About these data: all values are estimated by a machine-learned model of the named method and are neither calculated nor measured. Some random noise has been added.

Going by ML-estimated HSE06, the neutral-pair binding energy for the 1NN complex of Al substituting for Ga with a single Li atom replacing Ga in β-Ga2O3 should be about 0.8 eV.
Checked the ML-estimated HSE06 complex binding energy (sum of the two neutral formation energies minus that of the neutral pair) for the 1NN complex of a single Te atom replacing O with N occupying one O site in cuprite Cu2O and got about 0.3 eV.
For cubic BN containing a single C atom replacing N and a single Mn atom replacing B as nearest neighbours, the binding energy (neutral pair relative to its separate neutral parts, positive if bound) at the ML-estimated HSE06 level of theory is 1.59 eV.
For reference, the ML-estimated HSE06 binding energy (drop in energy from two distant neutral defects to one neutral pair) for the Hf vacancy in the first coordination shell of the Mn-on-Si substitution in hafnon, HfSiO4 is 3.1 eV.
According to ML-estimated HSE06, the pair dissociation energy (energy needed to split the neutral pair into isolated neutral defects) for substitutional Na on the Ga site adjacent to an interstitial Ta atom in wurtzite GaN equals 5.42 eV.
The ML-estimated HSE06 functional places the binding energy (neutral pair relative to its separate neutral parts, positive if bound) for substitutional Cl on the O site as a nearest neighbour of an interstitial H atom in β-Ga2O3 at -0.3 eV.
For the defect binding energy (pair and separate parts all uncharged, positive means bound) of the Al interstitial trapped at a vacancy on the In sublattice in InP (F-43m), ML-estimated HSE06 yields 5.3 eV.
For cubic BN containing interstitial Co and substitutional Cl on the N site as nearest neighbours, the binding energy (cost of moving the two defects far apart, all species neutral) at the ML-estimated HSE06 level of theory is 1.1 eV.
The ML-estimated HSE06 pair binding energy for an interstitial vanadium atom captured by a vacancy left by a missing P atom in zinc-blende InP (remark: all defects neutral) is 2.4 eV.
Note that the ML-estimated HSE06 neutral complex binding energy for substitutional Hf on the La site and the Na interstitial on neighbouring sites in LaAlO3 (R-3c) is 2.05 eV.
The entry for the nearest-neighbour configuration of P at a site normally held by In and the V_In defect in In2O3 (Ia-3) records the ML-estimated HSE06 association energy (energy released on pairing, with all species neutral) as 4.2 eV.
The ML-estimated HSE06 data give the neutral complex binding energy for Br at a site normally held by C paired with one Mg atom in place of a host Si atom at nearest-neighbour distance in 4H-SiC as about 4.7 eV.
For a pair of adjacent defects in rutile GeO2 comprising a vacancy on the O sublattice and a single Pt atom replacing Ge, the ML-estimated HSE06 neutral-pair binding energy (positive when the pair is more stable than its separate neutral parts) is 2.1 eV.
The ML-estimated HSE06 result for the defect-pair binding energy (all species neutral, positive for attraction) of interstitial Cl and the Ta interstitial in adjacent positions in the rutile GeO2 lattice is about 3.82 eV.
In this work, the binding energy (neutral pair relative to its separate neutral parts, positive if bound) for one Mo atom in an interstitial position and one Au atom in an interstitial position side by side in 4H-SiC at the ML-estimated HSE06 level is 2.2 eV.
We consider θ-Al2O3 containing the Ni-on-Al substitution and one Fe atom in an interstitial position as nearest neighbours (remark: all defects neutral), for which the ML-estimated HSE06 pair binding energy is 2.3 eV.
Next is a pair of adjacent defects in HfZrO4 (Pc) comprising one F atom in place of a host O atom and the Ag interstitial, where ML-estimated HSE06 puts the neutral complex binding energy at about -0.1 eV.
